crystal & symmetry & system & theory & remark & result \\
\hline
C$_{16}$H$_{17}$ClO$_{4}$ & P$\bar{1}$ & - & ML-r2SCAN+rVV10 & - & m$_{e}$* 9.6 m_0 \\
Sr2GeO4 & Fddd & Al on Ge's site & ML-hybrid DFT (HSE06) & further charges may be stable & charge-state transition level (0/-) referenced to the VBM 1.40 eV \\
a-ZrO$_{2}$/TcCa interface, with 7 O/nm² at the interface & - & - & ML-DFT (r2SCAN) & a learned potential made the glass; this method failed a lab check & metal gate effective work function 3.53 eV \\
SiPO$_{x}$ glass (Si:P = 61:39) & - & - & ML-r2SCAN+rVV10 & a learned potential made the glass & E$_{form}$ -2.67 eV/atom \\
NbTiWSiO$_{x}$ glass (Nb:Ti:W:Si = 55:31:8:6) & - & - & ML-DFT (r2SCAN) & a learned potential made the glass & dielectric constant κ (static) 21.9 \\
Ni$_{8}$MnMo$_{15}$O$_{32}$ & P1 & - & ML-hybrid DFT (HSE06) & - & ΔH$_{f}$ -1.65 eV/atom \\
MnFe2Pt3 & P4/mmm & (110) surface & ML-DFT (r2SCAN) & - & work function Φ 4.71 eV \\
NaLi7In8Ag16 & I-4 & (100) surface & ML-DFT (r2SCAN) & - & specific surface energy 0.72 J/m2 \\
Nb6GaSn & Pm-3 & (111) surface & ML-DFT (r2SCAN) & - & specific surface energy 1.98 J/m2 \\
Na$_{2}$TlGdO$_{4}$ & Fmmm & - & ML-hybrid DFT (HSE06) & - & estimated band gap 2.25 eV \\
interface of Ba$_{x}$Ca$_{1-x}$HfO$_{3}$ (x = 0.5) with PbTiO$_{3}$, (001) orientation, at the in-plane lattice constant of PbSnO$_{3}$ & - & - & an ML model of a dielectric-dependent hybrid + SOC & this method failed a lab check & ΔE$_{v}$ (Ba$_{0.5}$Ca$_{0.5}$HfO$_{3}$ relative to PbTiO$_{3}$) -1.53 eV \\
Pt$_{3}$Te$_{4}$–diamond (111) interface & - & - & ML-r2SCAN with HSE06 band edges & this method failed a lab check & Schottky barrier to the conduction band 3.99 eV \\
Ge–Si–Sb glass (26 at.% Ge, 63 at.% Si and 11 at.% Sb) & - & - & ML-r2SCAN+D3 & a learned potential made the glass & E$_{form}$ -0.29 eV/atom \\
KCa$_{2}$PrB$_{2}$S$_{7}$ & P$\bar{1}$ & - & ML-DFT (r2SCAN) & - & ε$_{elec}$ from r2SCAN 4.48 \\
a-Lu$_{0.6}$Si$_{0.4}$N$_{1.13}$ on top of GaN & - & - & ML-r2SCAN with hybrid band edges & a learned potential made the glass; this method failed a lab check & electron tunneling barrier 0.90 eV \\
BaSr$_{2}$Ge$_{3}$S$_{9}$ & P2$_{1}$/m & - & ML-HSE06+D3 & - & estimated band gap 3.37 eV \\
C12H26O2 & P21/c & - & ML-DFT (r2SCAN) & - & ε$_{elec}$ from r2SCAN 2.32 \\
In0.5625Ga0.4375As/In0.3125Al0.6875P on InP(001) & - & - & ML-HSE06 + SOC & this method failed a lab check & ΔE$_{c}$ (In$_{0.3125}$Al$_{0.6875}$P relative to In$_{0.5625}$Ga$_{0.4375}$As) 0.53 eV \\
Bi$_{2}$CaTiS$_{6}$ & C2/m & - & ML-DFT (r2SCAN) & - & effective hole mass 0.70 m_0 \\
Ge–Si–Se–S glass (35 at.% Ge, 5 at.% Si, 53 at.% Se and 7 at.% S) & - & - & ML-r2SCAN+D3 & a learned potential made the glass & estimated band gap E$_{g}$ excluding band-tail states 1.70 eV \\
Mg3Te2Se & P63/mmc & (10-10) surface & ML-r2SCAN+rVV10 & - & specific surface energy 0.62 J/m2 \\
FeAl$_{31}$O$_{48}$ & P2$_{1}$ & - & ML-r2SCAN, quasi-harmonic to first order & - & mean linear thermal expansion coefficient at 300 K from r2SCAN 5.0 ppm/°C \\
Ti$_{2}$CCl$_{2}$/monolayer GeS junction & - & - & ML-r2SCAN+rVV10 & - & unrelaxed W$_{sep}$ 0.25 J/m2 \\
Pd$_{2}$Ge (10$\bar{1}$0) [P$\bar{6}$2m]/CdS (0001)A [P6$_{3}$mc] stack & - & - & ML-r2SCAN+rVV10 with HSE06 band edges & this method failed a lab check & Schottky barrier to the conduction band 0.55 eV \\